Approximate values from a learned model (not first-principles results).

When ordered K$_{0.875}$Na$_{0.125}$BaAsS$_4$ (Cm) (absolute temperature 300 K) is calculated with ML-r2SCAN+rVV10, the k$_L$ (no isotope scattering) is 0.4 W/(m·K). We ran ML-r2SCAN+rVV10 on NbC(100)/ML WSe$_2$ and found that its work per unit area to rigidly separate the interface is 0.6 J/m2. We ran ML-r2SCAN on the Ga$_3$MgSc$_5$(0001) surface (P6$_3$/mcm) and found that its electron work function is 3.1 eV. When Ac$_2$Cs$_6$O$_7$ (P2$_1$/c) is calculated with ML-r2SCAN+U, the K$_0$ is 31 GPa. When Al(100) on top of trigonal SiO$_2$(01-11) is calculated with ML-r2SCAN+rVV10 with HSE06 band edges (remark: this method failed a lab check), the Φ$_{Bn}$ is 3.0 eV. We ran ML-r2SCAN+U and HSE06 on cubic double perovskite GaSr$_2$SbO$_6$ and found that its optical permittivity ε$_{opt}$ is 3.8. When the Al$_4$Zn$_4$Hf$_3$(100) surface (Cmcm) is calculated with ML-r2SCAN, the surface energy is 1.6 J/m2. We ran ML-r2SCAN+rVV10 on the Be(0001)/molybdenum disilicide-type WSi$_2$(110) interface (remark: this method failed a lab check) and found that its work of separation W$_{sep}$ is 3.3 J/m2. When La$_{0.9}$Ca$_{0.1}$O$_{1.24}$N$_{0.14}$ on Ge is calculated with ML-r2SCAN with hybrid band edges (remark: a learned potential made the glass; this method failed a lab check), the electron tunneling barrier is 2.0 eV. When the Ir$_{11}$Mg$_6$B$_5$(102) surface (Pmm2) is calculated with ML-r2SCAN, the surface energy is 2.2 J/m2. When Er$_4$Zn$_3$Si$_2$Pt$_3$ (R-3m) is calculated with ML-r2SCAN, the K$_0$ is 115 GPa. When amorphous Ga53Ge31Al8In8 oxide is calculated with ML-r2SCAN+rVV10 (remark: a learned potential made the glass), the formation energy E$_f$ is -2.0 eV/atom. When N$_3$S$_4$Cl (Cmcm) is calculated with ML-r2SCAN, the direction-averaged phonon thermal conductivity of the isotopically pure crystal at 300 K from the Boltzmann transport equation with r2SCAN is 1.5 W/(m·K). When amorphous Ga52Al33Pb15 oxide is calculated with ML-r2SCAN (remark: a learned potential made the glass), the DC dielectric constant is 12. We ran ML-r2SCAN with HSE06 band edges on a Hf$_2$Si/diamond(001) stack (remark: this method failed a lab check) and found that its Φ$_{Bn}$ is 3.9 eV. We ran ML-r2SCAN+rVV10 on Ni(100)/ML MoSSe (Se side down) and found that its work per unit area to rigidly separate the interface is 1.5 J/m2. We ran ML-r2SCAN+rVV10 on Sb$_2$O$_2$Te (I4/mmm) and found that its G-modulus is 39 GPa. We ran ML-r2SCAN on Zn$_{12}$Ag$_5$Ca$_2$ (R-3m) and found that its formation energy is -0.2 eV/atom. We ran ML-r2SCAN+rVV10 with HSE06 band edges on a C dopant on a S site in Sn$_3$SrS$_4$ (Pm) (Δμ at the growth limit of lowest defect ΔH$_f$) (remark: further charges may be stable) and found that its formation energy with the Fermi level at midgap is 3.1 eV. We ran ML-r2SCAN+rVV10 on monolayer MoS2 on Zn(10-10) and found that its work per unit area to rigidly separate the interface is 0.4 J/m2. When a LaGaO$_3$/NaTaO$_3$ heterostructure, strained to SrHfO$_3$ (001) is calculated with an ML model of a dielectric-dependent hybrid + SOC (remark: this method failed a lab check), the valence band discontinuity ΔE$_v$ (positive if higher in LaGaO$_3$) is 0.0 eV. We ran ML-r2SCAN on copper cadmium germanium sulfide (Pmn2$_1$) and found that its mean linear CTE at 300 K is 10 ×10⁻⁶ K⁻¹. We ran ML-r2SCAN with hybrid band edges on amorphous Y1O0.91N0.39 on monolayer WSe2 (remark: a learned potential made the glass; this method failed a lab check) and found that its electron tunneling barrier is 2.1 eV. We ran ML-r2SCAN+rVV10 on the RbSbS$_2$(001) surface (P-1) and found that its surface energy is 0.3 J/m2.